Surrogate-model predictions

[ML-estimated r2SCAN+rVV10] Cmcm YGe3(010) on I-42d ZnSiAs2(110) (remark: this method failed a lab check: work of separation): work per unit area to separate the interface into two free surfaces = 1.71 J/m2
[ML-estimated r2SCAN+rVV10] cubic GaN(110)/PtS2(0001) junction: work per unit area to separate the interface into two free surfaces = 0.48 J/m2